Estimates, from a fitted model

ML-estimated bandgap [eV]
Bi4Pd(SO3)4 2.05
BaSnGeS₄ 2.56
Rb₂FeGe₃Se₈ 1.82
BaB₀.₇₅Nd₀.₂₅FeCuO₅.₀₈ 1.85
Pm-3m Ca0.9La0.1SnO3 4.56
Ge₂Se₃As₂S₂ 1.79
EuNb2O6 2.25
Ba₅.₇Sr₀.₃Hf₅S₁₆ 1.82
YBrO 5.78
MgH4NCl3 6.93
Si₀.₀₆Ge₀.₉₄ 0.78
P2₁ KSbP₂O₆ 4.24
O0.95S0.05 3.52
Zn0.78Mn0.22Te 2.23
Bi₀.₆₁Sb₁.₃₉Te₃ 0.16
LiZn₂BBr₂O₃ 6.00
NdTlS4 1.99
InP0.94Sb0.06 1.21
KGeSb 0.67
TlBiAs₂S₆ 1.56
FeSi₂BiO₇ 2.60
Al₀.₀₁Fe₁.₉₉O₃ 2.19
BiSbY₀.₄Er₀.₆O₄Cl 2.29
Na₈Tb₂Si₃Pt₃S₁₆ 2.03
Cs3TbSn6Br18 3.06
Cd₂Nb₀.₁P₂.₉I 1.79
SrAg₂SnS₄ 1.59
Cu3As0.49Sb0.51S4 1.03
LaTiS₃ 0.18
Dy0.7Ho0.3Cl3 5.98
Cs₂LiScBr₆ 4.56
Cs₄CuO₁₅W₄ 2.70